compound & functional & remark & material density [g/cm3] \\
\hline
a-Ge33Te31Se36 & ML-r²SCAN+rVV10 & a learned potential made the glass & 4.80 \\